Crystal & Method & Remark & Valence offset (film less substrate) [eV] \\
\hline
RuSe$_{2}$(100) [Pa$\bar{3}$] on LaOF(001) [P4/nmm] & ML-r²SCAN+rVV10 with HSE06 band edges & - & 1.61 \\
MgF$_{2}$(110) [P4$_{2}$/mnm] on InGaN$_{2}$(010) [Pmc2$_{1}$] [wurtzite (10-10)] & ML-r²SCAN+rVV10 with HSE06 band edges & - & -4.93 \\
Na$_{2}$PtO$_{2}$(001) [Immm] on DyCl$_{3}$(010) [Cmcm] & ML-r²SCAN+rVV10 with HSE06 band edges & 4f levels left out & 3.58 \\
Pnma Ca3SiO(100) on P42/mcm AgTaF6(001) & ML-r²SCAN+rVV10 with HSE06 band edges & - & 4.59 \\
HfGeO$_{4}$(112) [I4$_{1}$/a] on Sr$_{2}$TiO$_{4}$(110) [I4/mmm] & ML-r²SCAN+rVV10 with HSE06 band edges & - & -0.67 \\
NaBr(100) [Fm$\bar{3}$m] on CdS(110) [F$\bar{4}$3m] & ML-r²SCAN+rVV10 with HSE06 band edges & - & -1.06 \\
Sc$_{2}$O$_{2}$S(0001) [P6$_{3}$/mmc] on CdCN$_{2}$(01$\bar{1}$2) [R$\bar{3}$m] & ML-r²SCAN+rVV10 with HSE06 band edges & - & 0.07 \\
Ca$_{2}$GeO$_{4}$(100) [Pnma] on B(11$\bar{2}$0) [R$\bar{3}$m], fit 2 & ML-r²SCAN+rVV10 with HSE06 band edges & - & -4.48 \\
RuIn$_{3}$(101) [P4$_{2}$/mnm] on BaAgP(0001) [P6$_{3}$/mmc], fit 2 & ML-r²SCAN+rVV10 with HSE06 band edges & - & -0.22 \\
La$_{2}$SiO$_{5}$(010) [P2$_{1}$/c] on KMgF$_{3}$(100) [Pm$\bar{3}$m] & ML-r²SCAN+rVV10 with HSE06 band edges & - & 2.80 \\
Al$_{2}$O$_{3}$(01$\bar{1}$2) [R$\bar{3}$c] on ScAl$_{3}$C$_{3}$(0001) [P6$_{3}$/mmc] & ML-r²SCAN+rVV10 with HSE06 band edges & - & -5.30 \\
BaAgSb(10$\bar{1}$0) [P6$_{3}$/mmc] on BaSnO$_{3}$(100) [Pm$\bar{3}$m] & ML-r²SCAN+rVV10 with HSE06 band edges & - & 3.37 \\
I-42d CuInSe2(101) on R-3 La4Ti3O12(0001) & ML-r²SCAN+rVV10 with HSE06 band edges & - & 1.98 \\
Cs$_{2}$PbCl$_{6}$(111) [Fm$\bar{3}$m] on AgInSe$_{2}$(101) [I$\bar{4}$2d] & ML-r²SCAN+rVV10 with HSE06 band edges & - & -1.92 \\
Bi$_{2}$MoO$_{6}$(110) [Pca2$_{1}$] on Ba$_{3}$In$_{2}$O$_{6}$(001) [I4/mmm] & ML-r²SCAN+rVV10 with HSE06 band edges & - & -0.67 \\
KMnF$_{3}$(100) [Pm$\bar{3}$m] on TiS$_{3}$(001) [P2$_{1}$/m] & ML-r²SCAN+rVV10 with HSE06 band edges & - & -0.48 \\
Li$_{2}$O(111) [Fm$\bar{3}$m] on ZnSe(110) [F$\bar{4}$3m] & ML-r²SCAN+rVV10 with HSE06 band edges & - & 0.33 \\
KCl(100) [Fm$\bar{3}$m] on Bi$_{2}$MgO$_{6}$(101) [P4$_{2}$/mnm] & ML-r²SCAN+rVV10 with HSE06 band edges & - & -0.50 \\
CaAgP(10$\bar{1}$0) [P$\bar{6}$2m] on BaMg$_{2}$Sb$_{2}$(0001) [P$\bar{3}$m1] & ML-r²SCAN+rVV10 with HSE06 band edges & - & 0.89 \\
R-3 MgPSe3(0001) on C2/m AlNbO4(001), fit 2 & ML-r²SCAN+rVV10 with HSE06 band edges & - & 1.67 \\
Ibam SiSe2(110) on R-3m Ba3P2O8(0001) & ML-r²SCAN+rVV10 with HSE06 band edges & - & -0.47 \\
InP(110) [F$\bar{4}$3m] on Ca$_{2}$AsI(10$\bar{1}$4) [R$\bar{3}$m] & ML-r²SCAN+rVV10 with HSE06 band edges & - & -0.14 \\
Cs$_{2}$TeBr$_{6}$(100) [Fm$\bar{3}$m] on GeSe(001) [Pnma] & ML-r²SCAN+rVV10 with HSE06 band edges & - & -1.14 \\
La$_{2}$SiO$_{5}$(010) [P2$_{1}$/c] on NbO$_{2}$(100) [I4$_{1}$/a] & ML-r²SCAN+rVV10 with HSE06 band edges & - & -2.79 \\